crystal	space group	functional	remark	result
Rb₂Li₂ZrO₄	C2/m, monoclinic	ML-hybrid DFT (HSE06)	-	predicted E_gap 5.11 eV
YScH₂Se₂S₂	Pmn2₁, orthorhombic	ML-r2SCAN+rVV10	-	electron band mass 1.37 m_0
LaS on GaN(10-10)	-	ML-r2SCAN with HSE06 band edges	this method failed a lab check	E_c − E_F at the interface 0.82 eV
CoSb₂S₂O₄F₁₂	P1̄, triclinic	ML-r2SCAN+U+rVV10	without LO-TO splitting	ω_max(Γ) 1361 cm⁻¹